{"compound": "monoclinic Ca6ZnReRh6", "space_group": "Pm", "method": "ML-DFT-r2SCAN", "rigidity modulus [GPa]": 30.9}
{"compound": "Cr(110) on TaSi2(11−21) (C40 structure)", "method": "ML-r2SCAN+rVV10", "remark": "this method failed a lab check", "work of interfacial separation per unit area [J m-2]": 4.13}
{"compound": "rhombohedral Li3ScO3", "space_group": "R3", "system": "(10-10) facet, from the bulk band edges", "method": "ML-DFT-HSE06", "valence band maximum below the vacuum level [eV]": 5.67}
{"compound": "monoclinic V2Mo2O11", "space_group": "C2/c", "system": "(11-1) facet, from the bulk band edges", "method": "ML-DFT-HSE06", "valence band maximum below the vacuum level [eV]": 9.33}